Estimated by a model fitted to DFT

| Formula | Method | Remark | Work of separation [J m⁻²] |
|---|---|---|---|
| Pnma TiB (001) deposited on Fm-3m SnF3 (100) | ML-r2SCAN+rVV10 | this method failed a lab check: work of separation | 3.49 |
| I4/mcm KInTe2 (100) deposited on F-43m CuI (111)A | ML-r2SCAN+rVV10 | - | 0.36 |